Approximate values from a learned model for known or invented materials (not calculations)

When BaPt3Al2 (space group P6/mmm) is calculated with ML-r2SCAN, the ω_p is 5.47 eV.